Rough figures, taken from calculations and perturbed at random

GaAs, arsenic vacancy complexed with indium replacing gallium; approximate HSE06; transition level (−1/+1) below Ec 0.59 eV
4H-SiC (P63mc), Ge on Si's site next to Mg on Si's site; approximate HSE06; donor level (0/+1) below Ec 1.72 eV